A fitted model's guesses (not calculations)

We ran ML-r2SCAN+rVV10 on 2L-HfGeS4 (remark: this method failed a lab check) and found that its interlayer separation energy is 0.278 J/m².
We ran ML-r2SCAN+rVV10 on bilayer FeTeI (remark: this method failed a lab check) and found that its interlayer separation energy is 0.268 J/m².
When 2L-FePS4 is calculated with ML-r2SCAN+rVV10 (remark: this method failed a lab check), the interlayer separation energy is 0.234 J/m².
We ran ML-r2SCAN+rVV10 on 2L-Na2TeO3 (remark: this method failed a lab check) and found that its interlayer separation energy is 0.327 J/m².
We ran ML-r2SCAN+rVV10 on 2L-TaSe4Cl (remark: this method failed a lab check) and found that its interlayer separation energy is 0.282 J/m².
We ran ML-r2SCAN+rVV10 on 2L-MnLaTe6 (remark: this method failed a lab check) and found that its interlayer separation energy is 0.396 J/m².
We ran ML-r2SCAN+rVV10 on 2L-FeC2N2S2 (remark: this method failed a lab check) and found that its interlayer separation energy is 0.217 J/m².
We ran ML-r2SCAN+rVV10 on 2L-Ta2AgS4 (remark: this method failed a lab check) and found that its interlayer separation energy is 0.404 J/m².
We ran ML-r2SCAN+rVV10 on 2L-AlSiTe3 (remark: this method failed a lab check) and found that its interlayer separation energy is 0.246 J/m².
When 2L-Nb2S6I is calculated with ML-r2SCAN+rVV10 (remark: this method failed a lab check), the interlayer separation energy is 0.274 J/m².
When bilayer Ti2PS2 is calculated with ML-r2SCAN+rVV10 (remark: this method failed a lab check), the interlayer separation energy is 0.371 J/m².
We ran ML-r2SCAN+rVV10 on 2L-MnBi2Se4 (remark: this method failed a lab check) and found that its interlayer separation energy is 0.296 J/m².
When 2L-NbOsTe4 is calculated with ML-r2SCAN+rVV10 (remark: this method failed a lab check), the interlayer separation energy is 0.374 J/m².
When bilayer TeS is calculated with ML-r2SCAN+rVV10 (remark: this method failed a lab check), the interlayer separation energy is 0.330 J/m².
When 2L-GePS4 is calculated with ML-r2SCAN+rVV10 (remark: this method failed a lab check), the interlayer separation energy is 0.234 J/m².
We ran ML-r2SCAN+rVV10 on 2L-As2O3 (remark: this method failed a lab check) and found that its interlayer separation energy is 0.285 J/m².
We ran ML-r2SCAN+rVV10 on 2L-TaFeTe3 (remark: this method failed a lab check) and found that its interlayer separation energy is 0.334 J/m².
We ran ML-r2SCAN+rVV10 on bilayer V2Se2O7F2 (remark: this method failed a lab check) and found that its interlayer separation energy is 0.643 J/m².
When 2L-VCl2 is calculated with ML-r2SCAN+rVV10 (remark: this method failed a lab check), the interlayer separation energy is 0.203 J/m².
When 2L-CaAsS3 is calculated with ML-r2SCAN+rVV10 (remark: this method failed a lab check), the interlayer separation energy is 0.226 J/m².
When 2L-Li2Pt(SH)6 is calculated with ML-r2SCAN+rVV10 (remark: this method failed a lab check), the interlayer separation energy is 0.328 J/m².
When bilayer P (group 64) is calculated with ML-r2SCAN+rVV10 (remark: this method failed a lab check), the interlayer separation energy is 0.374 J/m².
We ran ML-r2SCAN+rVV10 on 2L-MgAl2Te4 (remark: this method failed a lab check) and found that its interlayer separation energy is 0.226 J/m².
We ran ML-r2SCAN+rVV10 on bilayer TaNi2TeS (remark: this method failed a lab check) and found that its interlayer separation energy is 0.371 J/m².
When 2L-YGaI is calculated with ML-r2SCAN+rVV10 (remark: this method failed a lab check), the interlayer separation energy is 0.236 J/m².
When 2L-MnSe2 is calculated with ML-r2SCAN+rVV10 (remark: this method failed a lab check), the interlayer separation energy is 0.316 J/m².
We ran ML-r2SCAN+rVV10 on 2L-AsPd2Mg2 (remark: this method failed a lab check) and found that its interlayer separation energy is 0.440 J/m².
We ran ML-r2SCAN+rVV10 on bilayer HfTeSe (remark: this method failed a lab check) and found that its interlayer separation energy is 0.287 J/m².
When 2L-AlGeS3 is calculated with ML-r2SCAN+rVV10 (remark: this method failed a lab check), the interlayer separation energy is 0.250 J/m².
When 2L-MgAsSe3 is calculated with ML-r2SCAN+rVV10 (remark: this method failed a lab check), the interlayer separation energy is 0.242 J/m².
When bilayer GaGeS is calculated with ML-r2SCAN+rVV10 (remark: this method failed a lab check), the interlayer separation energy is 0.253 J/m².